Compound; Space group; Case; Theory; Ionization energy [eV]
CdAl2SiAs4; I-42m; (102) facet; ML-r2SCAN+rVV10; 5.5
Ag2Ga2TiGeO8; P2_12_12_1; (001) facet; ML-r²SCAN; 6.2